Task: estimate the ML-r²SCAN+rVV10, quasi-harmonic to first order result for BaGe7Te12 in No. 148.
Answer: r²SCAN orientation-averaged coefficient of linear thermal expansion at 300 K 14.1 ×10⁻⁶ K⁻¹

Task: estimate the ML-r²SCAN, quasi-harmonic to first order result for Mo4GaAsC2 in No. 187.
Answer: r²SCAN orientation-averaged coefficient of linear thermal expansion at 300 K 7.6 ×10⁻⁶ K⁻¹

Task: estimate the ML-DFT-r2SCAN result for Y3Fe2Si3 in No. 63.
Answer: orientation-averaged linear expansion coefficient α(300 K) 9.9 ×10⁻⁶ K⁻¹

Task: estimate the ML-r²SCAN, quasi-harmonic to first order result for ScHf2N3 in P-3m1.
Answer: r²SCAN orientation-averaged coefficient of linear thermal expansion at 300 K 6.7 ×10⁻⁶ K⁻¹

Q: What does ML-r²SCAN, quasi-harmonic to first order give for ScVPtSn in No. 216?
A: The r²SCAN orientation-averaged coefficient of linear thermal expansion at 300 K is 10.9 ×10⁻⁶ K⁻¹.

Task: estimate the ML-r²SCAN, quasi-harmonic to first order result for Ba3Ca2O5 in No. 143.
Answer: r²SCAN orientation-averaged coefficient of linear thermal expansion at 300 K 13.8 ×10⁻⁶ K⁻¹

Q: What does ML-DFT-r2SCAN give for gamma′-AlPt3?
A: The orientation-averaged linear expansion coefficient α(300 K) is 9.6 ×10⁻⁶ K⁻¹.

Task: estimate the ML-DFT-r2SCAN result for Mg10AlPt in No. 6.
Answer: orientation-averaged linear expansion coefficient α(300 K) 18.4 ×10⁻⁶ K⁻¹

Task: estimate the ML-DFT-r2SCAN result for La4Si3O12 in No. 148.
Answer: orientation-averaged linear expansion coefficient α(300 K) 8.5 ×10⁻⁶ K⁻¹

Task: estimate the ML-r²SCAN, quasi-harmonic to first order result for MgZrO3 in No. 148.
Answer: r²SCAN orientation-averaged coefficient of linear thermal expansion at 300 K 8.3 ×10⁻⁶ K⁻¹

Q: What does ML-DFT-r2SCAN give for Ti2VC2 in No. 63?
A: The orientation-averaged linear expansion coefficient α(300 K) is 5.5 ×10⁻⁶ K⁻¹.

Task: estimate the ML-r²SCAN, quasi-harmonic to first order result for Sc3AlB8 in No. 191.
Answer: r²SCAN orientation-averaged coefficient of linear thermal expansion at 300 K 7.0 ×10⁻⁶ K⁻¹